Values estimated by a neural network (not first-principles results).

We ran ML-r2SCAN on ZrNbSn [I4/mmm] and found that its bulk modulus B is 129 GPa.
When Ni$_{2}$Bi$_{3}$ [No. 167] is calculated with ML-r2SCAN, the ΔH$_{f}$ is 0.05 eV per atom.
When LiZn$_{6}$NbMo$_{16}$O$_{56}$ [No. 1] is calculated with ML-r2SCAN (remark: without LO-TO splitting), the highest-frequency Γ mode without LO–TO splitting is 1028 cm⁻¹.
When Tl(0001) on LiTaO3(11−20) (lithium niobate structure) is calculated with ML-r2SCAN+rVV10 (remark: this method failed a lab check), the work of separation is 0.44 J m-2.
When the ThSe$_{3}$ bilayer is calculated with ML-r2SCAN+rVV10 (remark: this method failed a lab check), the work of separation is 0.277 J m-2.
When Fm-3m BaF2(111) on I4/mmm Pa(101) is calculated with ML-r2SCAN+rVV10 (remark: this method failed a lab check), the work of separation is 0.89 J m-2.
When rhombohedral B(10-11) covered by cubic BaF$_{2}$(111) is calculated with ML-r2SCAN+rVV10 (remark: this method failed a lab check), the work of separation is 1.26 J m-2.
When Tl$_{3}$In$_{2}$CoSi$_{3}$Cl$_{9}$ [No. 9] is calculated with ML-HSE06, the estimated band-gap energy is 1.92 eV.
When BaCoVO$_{5}$ [No. 15] is calculated with ML-HSE06, the estimated band-gap energy is 2.60 eV.
When Y$_{12}$In$_{11}$BiS$_{36}$ [No. 6] is calculated with ML-HSE06+D3, the ΔH$_{f}$ is -1.48 eV per atom.
When P-421c Pd4S(100) on R-3m AgInO2(01-12) is calculated with ML-r2SCAN+rVV10 with HSE06 band edges (remark: this method failed a lab check), the barrier height Φ$_{Bn}$ is 0.24 eV.
We ran ML-r2SCAN+rVV10 with HSE06 band edges on Mo(110) on Al$_{2}$SiO$_{5}$(001) and found that its barrier height Φ$_{Bn}$ is 3.23 eV.